ML estimates for known or invented materials (not simulated directly):

When Cu3Au(111) on Al-ended Ti2AlC(0001) (211 MAX structure) is calculated with ML-r2SCAN+rVV10 (remark: this method failed a lab check), the work of separation W_sep is 3.07 J/m².

When Ag(001)/OsO2(101) is calculated with ML-r2SCAN+rVV10 (remark: this method failed a lab check), the work of separation W_sep is 1.37 J/m².

We ran ML-r2SCAN+rVV10 on Sb(0001)/Na2O(111) (remark: this method failed a lab check) and found that its work of separation W_sep is 0.32 J/m².

We ran ML-r2SCAN+rVV10 on Cu3Au(111) on TiAl-ended Ti3AlC(001) (antiperovskite structure) (remark: this method failed a lab check) and found that its work of separation W_sep is 3.05 J/m².

We ran ML-r2SCAN+rVV10 on Sb(0001) on SnO2(110) (rutile structure) (remark: this method failed a lab check) and found that its work of separation W_sep is 0.68 J/m².

We ran ML-r2SCAN+rVV10 on Pt(001)/MgAl2O4(001) (remark: this method failed a lab check) and found that its work of separation W_sep is 1.02 J/m².

When TiN(001)/BeAl2O4(101) is calculated with ML-r2SCAN+rVV10 (remark: this method failed a lab check), the work of separation W_sep is 1.32 J/m².

When Pt3Sn(111) on Ti-ended Ti2AlN(0001) (211 MAX structure) is calculated with ML-r2SCAN+rVV10 (remark: this method failed a lab check), the work of separation W_sep is 5.16 J/m².

We ran ML-r2SCAN+rVV10 on Fe(110)/MgTiO3(0001) (remark: this method failed a lab check) and found that its work of separation W_sep is 1.16 J/m².

When CuAu(101)/YAlO3(001) is calculated with ML-r2SCAN+rVV10 (remark: this method failed a lab check), the work of separation W_sep is 1.11 J/m².

We ran ML-r2SCAN+rVV10 on Rh(111) on RuB2(110) (ruthenium diboride structure) (remark: this method failed a lab check) and found that its work of separation W_sep is 4.66 J/m².

We ran ML-r2SCAN+rVV10 on Rh(001)/MoB2(01−12) (remark: this method failed a lab check) and found that its work of separation W_sep is 4.71 J/m².

When NiAl(110)/OsO2(110) is calculated with ML-r2SCAN+rVV10 (remark: this method failed a lab check), the work of separation W_sep is 2.54 J/m².

We ran ML-r2SCAN+rVV10 on Ta(110)/layered boron nitride-type BN(0001) (remark: this method failed a lab check) and found that its work of separation W_sep is 0.43 J/m².

When Pd(001)/TaN-terminated Ta2N(10−11) is calculated with ML-r2SCAN+rVV10 (remark: this method failed a lab check), the work of separation W_sep is 3.69 J/m².

We ran ML-r2SCAN+rVV10 on La(111)/AlN(10−10) (remark: this method failed a lab check) and found that its work of separation W_sep is 2.29 J/m².

When Ca(001)/SrHfO3(001) is calculated with ML-r2SCAN+rVV10 (remark: this method failed a lab check), the work of separation W_sep is 1.17 J/m².

When Bi(0001) on La2SiO5(−101) (X1 oxyorthosilicate structure) is calculated with ML-r2SCAN+rVV10 (remark: this method failed a lab check), the work of separation W_sep is 0.36 J/m².

We ran ML-r2SCAN+rVV10 on La(001)/rutile-type SiO2(110) (remark: this method failed a lab check) and found that its work of separation W_sep is 1.99 J/m².

We ran ML-r2SCAN+rVV10 on Sb(0001)/Pt2Si(100) (remark: this method failed a lab check) and found that its work of separation W_sep is 1.32 J/m².

We ran ML-r2SCAN+rVV10 on Ru(0001)/PdSi(111) (remark: this method failed a lab check) and found that its work of separation W_sep is 3.96 J/m².

When Tl(0001)/VSi-terminated V3Si(001) is calculated with ML-r2SCAN+rVV10 (remark: this method failed a lab check), the work of separation W_sep is 1.85 J/m².

We ran ML-r2SCAN+rVV10 on CoAl(110)/CaSnO3(001) (remark: this method failed a lab check) and found that its work of separation W_sep is 2.31 J/m².

When Rh(001) on HfSi(210) (FeB structure) is calculated with ML-r2SCAN+rVV10 (remark: this method failed a lab check), the work of separation W_sep is 5.06 J/m².